Learned estimates of DFT results for possibly hypothetical materials (not simulated directly).

With ML-r²SCAN, we obtain for intermetallic ScPd4Au3 in #139 a compression modulus of 162 GPa.